These calculated values have been blurred a little, so none is exact

Compound, Case, Theory, Complex binding energy for P(N)[0] + S(N)[+] ⇌ (P(N)–S(N))[+] (energy released on pairing) [eV]
gallium nitride, P incorporated on the N sublattice paired with S incorporated on the N sublattice, approximate HSE06, 0.08